Surrogate-model predictions

When a film of cubic ZrN(100) on cubic Na2S(111) is calculated with ML-estimated r2SCAN+rVV10 (remark: this method failed a lab check: work of separation), the work per unit area to separate the interface into two free surfaces is 0.5 J m⁻².
We ran ML-estimated r2SCAN+rVV10 on a film of hexagonal Zr3Al3C5(0001) on hexagonal Hf(0001) and found that its work per unit area to separate the interface into two free surfaces is 4.3 J m⁻².
When a film of hexagonal NbN(10-12) on L10 MnPt(101) is calculated with ML-estimated r2SCAN+rVV10, the work per unit area to separate the interface into two free surfaces is 3.4 J m⁻².
When a film of hexagonal YB2(11-20) on cubic Co2MnSi(110) is calculated with ML-estimated r2SCAN+rVV10, the work per unit area to separate the interface into two free surfaces is 3.2 J m⁻².
We ran ML-estimated r2SCAN+rVV10 on a film of D022 NbGa3(112) on cubic Nb3Pt(100) and found that its work per unit area to separate the interface into two free surfaces is 4.3 J m⁻².
We ran ML-estimated r2SCAN+rVV10 on a film of C15 YPt2(111) on tetragonal MgF2(101) (remark: this method failed a lab check: work of separation) and found that its work per unit area to separate the interface into two free surfaces is 1.3 J m⁻².
When a film of cubic Pd13Te3(100) on rock-salt NaI(100) is calculated with ML-estimated r2SCAN+rVV10 (remark: this method failed a lab check: work of separation), the work per unit area to separate the interface into two free surfaces is 0.7 J m⁻².
When Cmcm VB(010) on P63mc MoN(10-11) is calculated with ML-estimated r2SCAN+rVV10, the work per unit area to separate the interface into two free surfaces is 4.9 J m⁻².
When a film of L12 NbIr3(100) on marcasite-type CuSe2(101) is calculated with ML-estimated r2SCAN+rVV10, the work per unit area to separate the interface into two free surfaces is 3.6 J m⁻².
When Pm-3m TbMg(110) on I4/mcm Cr5B3(001) is calculated with ML-estimated r2SCAN+rVV10, the work per unit area to separate the interface into two free surfaces is 3.5 J m⁻².
When the Ti(0001)/LiGaO2(100) interface is calculated with ML-estimated r2SCAN+rVV10 (remark: this method failed a lab check: a work of adhesion's change between two substrates), the reversible work per unit area to separate the interface into two free surfaces is 3 J m⁻².
We ran ML-estimated r2SCAN+rVV10 on a film of hexagonal Sm(0001) on tetragonal Ta5Si3(110) and found that its work per unit area to separate the interface into two free surfaces is 3.3 J m⁻².
We ran ML-estimated r2SCAN+rVV10 on Rh(001) on Ta-ended TaN(0001) (ε-TaN structure) (remark: this method has passed no lab check, and failed one on pairs that react) and found that its reversible work per unit area to separate the interface into two free surfaces is 6.7 J m⁻².
We ran ML-estimated r2SCAN+rVV10 on a film of bcc W(110) on orthorhombic RuAs2(010) (remark: this method failed a lab check: work of separation) and found that its work per unit area to separate the interface into two free surfaces is 3.8 J m⁻².
When a film of c-BN(100) on orthorhombic SrHfO3(010) is calculated with ML-estimated r2SCAN+rVV10, the work per unit area to separate the interface into two free surfaces is 2.8 J m⁻².
When a film of orthorhombic Cs2Se3(110) on orthorhombic Ag2BaSnS4(010) is calculated with ML-estimated r2SCAN+rVV10, the work per unit area to separate the interface into two free surfaces is 0.5 J m⁻².
When a film of orthorhombic PtSi(101) on orthorhombic YSi(111) is calculated with ML-estimated r2SCAN+rVV10, the work per unit area to separate the interface into two free surfaces is 2.7 J m⁻².
We ran ML-estimated r2SCAN+rVV10 on a film of L12 VRh3(100) on rhombohedral CuGaO2(01-12) (remark: this method failed a lab check: work of separation) and found that its work per unit area to separate the interface into two free surfaces is 2.2 J m⁻².
When the Al3Sc(111)/NbC(001) interface is calculated with ML-estimated r2SCAN+rVV10 (remark: this method has passed no lab check, and failed one on pairs that react), the reversible work per unit area to separate the interface into two free surfaces is 2.1 J m⁻².
We ran ML-estimated r2SCAN+rVV10 on a film of rhombohedral RbTmO2(10-14) on rhombohedral BaGeF6(10-10) and found that its work per unit area to separate the interface into two free surfaces is 0.6 J m⁻².
When a film of tetragonal CoSn2(100) on B2 TbMg(110) is calculated with ML-estimated r2SCAN+rVV10, the work per unit area to separate the interface into two free surfaces is 2 J m⁻².
When Fd-3m Fe3O4(100) on Fm-3m NaBr(100) is calculated with ML-estimated r2SCAN+rVV10 (remark: this method failed a lab check: work of separation), the work per unit area to separate the interface into two free surfaces is 0.6 J m⁻².
When a film of cubic YPt3(111) on fcc Au(100) is calculated with ML-estimated r2SCAN+rVV10, the work per unit area to separate the interface into two free surfaces is 2.9 J m⁻².
We ran ML-estimated r2SCAN+rVV10 on a film of hexagonal AuSn(10-11) on hexagonal PdTe(10-11) and found that its work per unit area to separate the interface into two free surfaces is 1.7 J m⁻².